Machine-learning estimates, not calculations

Within ML-HSE06, F on O's site next to Y on Si's site in α-quartz SiO2 (remark: shallow levels aren't counted) is found to have a +1/0 charge-state transition energy above the VBM of 1 eV.
S on N's site next to Y on Al's site in w-AlN was studied in ML-HSE06 (remark: shallow levels aren't counted), where its ε(0/-1) referenced to the valence band edge equals 5.6 eV.
Sn on Si's site next to interstitial vanadium (V, which isn't a vacancy) in diamond cubic Si [Fd-3m] was studied in ML-predicted HSE06 (remark: shallow levels aren't counted), where its (1+/0) CTL above the VBM equals 1.02 eV.
Within ML-HSE06, C on the N sublattice in the first coordination shell of the Fe_i defect in hexagonal GaN (remark: shallow levels aren't counted) is found to have a thermodynamic +1/0 level above the valence band of 1.86 eV.
A nearest-neighbor pair of a Fe_i interstitial and a N_O substitution in ferroelectric orthorhombic HfO2 was studied in estimated HSE06 (remark: shallow levels aren't counted), where its thermodynamic +6/+3 level above the valence band equals 1.02 eV.
Within ML-HSE06, one Sb atom in place of a host C atom immediately neighbouring one N atom in an interstitial position in 4H-SiC (remark: shallow levels aren't counted) is found to have a transition level above valence band (+2/+1) of 0.82 eV.